Surrogate-model predictions

{"compound": "CsCl-type NdHg(111)/cubic HfC(100) interface", "method": "surrogate r²SCAN+rVV10", "work of interfacial separation [J m-2]": 1.68}
{"compound": "P6/mmm ScB2(0001) on Ccce AuSn4(010)", "method": "surrogate r²SCAN+rVV10", "work of interfacial separation [J m-2]": 2.53}
{"compound": "bcc Nb(110)/monoclinic Ba2Bi2O5(011) interface", "method": "surrogate r²SCAN+rVV10", "remark": "this method failed a lab check: work of separation", "work of interfacial separation [J m-2]": 2.5}
{"compound": "BaO(001) (rock salt structure)–Zn(0001) interface", "method": "surrogate r²SCAN+rVV10", "remark": "this method failed a lab check: a work of adhesion's change between two substrates", "work of separation (WoS) [J m-2]": 0.82}
{"compound": "orthorhombic V3B4(112)/orthorhombic CaBr2(100) interface", "method": "surrogate r²SCAN+rVV10", "remark": "this method failed a lab check: work of separation", "work of interfacial separation [J m-2]": 0.74}
{"compound": "Fd-3m ZrW2(110) on P4/mmm CoPt(101)", "method": "surrogate r²SCAN+rVV10", "work of interfacial separation [J m-2]": 4.5}
{"compound": "P-6m2 NbN(10-10) on Pnma Sb2S3(100)", "method": "surrogate r²SCAN+rVV10", "remark": "this method failed a lab check: work of separation", "work of interfacial separation [J m-2]": 0.37}
{"compound": "α-W(110)/perovskite NdRhO3(100) interface", "method": "surrogate r²SCAN+rVV10", "remark": "this method failed a lab check: work of separation", "work of interfacial separation [J m-2]": 4.23}
{"compound": "pyrite-type PdSb2(111)/cubic MgAg(110) interface", "method": "surrogate r²SCAN+rVV10", "work of interfacial separation [J m-2]": 1.92}
{"compound": "cubic YbHg(100)/cubic LaZn(110) interface", "method": "surrogate r²SCAN+rVV10", "work of interfacial separation [J m-2]": 2}
{"compound": "tetragonal K2PtCl4(100)/cubic SrF2(111) interface", "method": "surrogate r²SCAN+rVV10", "work of interfacial separation [J m-2]": 0.23}
{"compound": "cubic SrTl(110)/hexagonal CaIn2P2(10-10) interface", "method": "surrogate r²SCAN+rVV10", "remark": "this method failed a lab check: work of separation", "work of interfacial separation [J m-2]": 0.78}
{"compound": "Fm-3m SrS(100) on Fm-3m CaO(100)", "method": "surrogate r²SCAN+rVV10", "work of interfacial separation [J m-2]": 0.47}
{"compound": "Zr(0001) on WC-ended W2C(110) (ζ-Fe2N structure)", "method": "surrogate r²SCAN+rVV10", "remark": "this method has passed no lab check, and failed one on pairs that react", "work of separation (WoS) [J m-2]": 5.21}
{"compound": "trirutile MgSb2O6(001)/tetragonal AgLaOS(001) interface", "method": "surrogate r²SCAN+rVV10", "work of interfacial separation [J m-2]": 1.04}
{"compound": "monoclinic MoO2(010)/rhombohedral ZnPtF6(01-12) interface", "method": "surrogate r²SCAN+rVV10", "remark": "this method failed a lab check: work of separation", "work of interfacial separation [J m-2]": 1.21}
{"compound": "orthorhombic CuTe(001)/CsCl-type LiTl(100) interface", "method": "surrogate r²SCAN+rVV10", "work of interfacial separation [J m-2]": 1.06}
{"compound": "TiSi2(001) (C49 structure)–Ta(110) interface", "method": "surrogate r²SCAN+rVV10", "remark": "this method has passed no lab check, and failed one on pairs that react", "work of separation (WoS) [J m-2]": 4.55}
{"compound": "monoclinic NbTe2(20-1)/tetragonal WSi2(001) interface", "method": "surrogate r²SCAN+rVV10", "work of interfacial separation [J m-2]": 1.01}
{"compound": "cubic Ta3Al2C(100)/hexagonal Co(10-11) interface", "method": "surrogate r²SCAN+rVV10", "work of interfacial separation [J m-2]": 4.02}
{"compound": "cuprite Cu2O(111)/cubic PbSe(100) interface", "method": "surrogate r²SCAN+rVV10", "work of interfacial separation [J m-2]": 1.09}
{"compound": "Pm-3m Cu3Au(110) on Fm-3m PtIn2(111)", "method": "surrogate r²SCAN+rVV10", "work of interfacial separation [J m-2]": 2.33}
{"compound": "hexagonal Pd2Si(10-10)/chalcopyrite MgGeAs2(110) interface", "method": "surrogate r²SCAN+rVV10", "remark": "this method failed a lab check: work of separation", "work of interfacial separation [J m-2]": 1.67}
{"compound": "cubic RhSi(111)/cubic K2PdCl6(111) interface", "method": "surrogate r²SCAN+rVV10", "remark": "this method failed a lab check: work of separation", "work of interfacial separation [J m-2]": 1.48}
{"compound": "rhombohedral BaTiO3(11-20)/perovskite NdRhO3(001) interface", "method": "surrogate r²SCAN+rVV10", "work of interfacial separation [J m-2]": 2.5}
{"compound": "cubic ScB12(110)/rhombohedral Ti2O3(01-12) interface", "method": "surrogate r²SCAN+rVV10", "work of interfacial separation [J m-2]": 2.63}
{"compound": "Pnnm Ti2Se(100) on Pm-3m FeRh(110)", "method": "surrogate r²SCAN+rVV10", "work of interfacial separation [J m-2]": 3.18}
{"compound": "L12 ScRh3(111)/β-PbF2(111) interface", "method": "surrogate r²SCAN+rVV10", "remark": "this method failed a lab check: work of separation", "work of interfacial separation [J m-2]": 1.29}
{"compound": "Y(0001) on LaInO3(001) (orthorhombic perovskite structure)", "method": "surrogate r²SCAN+rVV10", "remark": "this method failed a lab check: a work of adhesion's change between two substrates", "work of separation (WoS) [J m-2]": 4.1}
{"compound": "orthorhombic CaZrO3(010)/orthorhombic KAuO2(010) interface", "method": "surrogate r²SCAN+rVV10", "work of interfacial separation [J m-2]": 0.52}
{"compound": "R-3 CaSnO3(01-12) on P63/mmc AgAlO2(10-10)", "method": "surrogate r²SCAN+rVV10", "work of interfacial separation [J m-2]": 0.75}
{"compound": "cubic Ca3SnO(100)/trirutile ZnSb2O6(100) interface", "method": "surrogate r²SCAN+rVV10", "work of interfacial separation [J m-2]": 2.05}